All results below come from a machine-learned surrogate that estimates what the named method would give; none is a calculation or measurement. Some random noise has been added.

Density functional theory with ML-predicted HSE06 puts the total vacancy-dopant binding energy for a vacancy decorated with one Zn and two P on adjacent substitutional sites in Ge (Fd-3m) (remark: all defects neutral) at 3.7 eV.
In ML-predicted HSE06, the pair dissociation energy (energy needed to split the neutral pair into isolated neutral defects) associated with the nearest-neighbour pair of an extra Zn atom between lattice sites and a single Ag interstitial in Si3N4 is 0.8 eV.
Density functional theory with ML-predicted HSE06 puts the binding energy (drop in energy from two distant neutral defects to one neutral pair) for the As-on-O substitution in the first coordination shell of one Sb atom in place of a host La atom in LaAlO3 at 4.2 eV.
If you need the neutral-pair binding energy for a complex of Sr at a site normally held by Sn and a single O vacancy at nearest-neighbour separation in litharge-type SnO, ML-predicted HSE06 gives 1.2 eV.
Note on one Pt atom in an interstitial position at the interface of SiGe(001) with an overlayer of Sr (remark: an idealized interface): energy of segregation (dopant at the optimal interface site minus dopant in the semiconductor) with ML-predicted r2SCAN is about -3.4 eV.
For one As atom in place of a host Si atom at the buried interface of TiRu-covered Si(001) (remark: an idealized interface), we find the ML-predicted r2SCAN interface segregation energy (lowest-energy interface site minus semiconductor bulk site) to be -0.82 eV.
The ML-predicted r2SCAN+rVV10 value of the relaxed separation work (lower of the values for leaving the impurity on the film or on the substrate) for an interface holding a sheet density of 1.0e15 Cr atoms per cm² between Sn(100) and RuSi(110) (caesium chloride structure) (remark: this method has passed no lab check, and failed one on pairs that react) is about 3.4 J/m².
The ML-predicted r2SCAN number for the impurity-modified work of separation of Cu(001) on 4H-type SiC(11-20) with S at an areal density of 6.5 nm^-2 where the two meet (remark: not checked against measurements) is 1.0 J/m².
Evaluating the binding energy of the added interstitial for the Na interstitial attached to the In3V complex in silicon (remark: all defects neutral) with ML-predicted HSE06 gives 1.46 eV.
ML-predicted r2SCAN puts the interface segregation energy (lowest-energy interface site minus semiconductor bulk site) for P on the Si sublattice at the interface that SiGe(001) forms with Re (hcp) (remark: an idealized interface) at -1.1 eV.
For the Zn interstitial next to one Zr atom in place of a host Ge atom in Ge (Fd-3m), ML-predicted HSE06 gives the pair dissociation energy (energy needed to split the neutral pair into isolated neutral defects) as 3.0 eV.
For the interface segregation energy (referenced to the dopant inside the semiconductor, negative if the best interface site attracts it) for interstitial Ag located at the Si(111)/Lu boundary (remark: an idealized interface), the ML-predicted r2SCAN value is -2.78 eV.
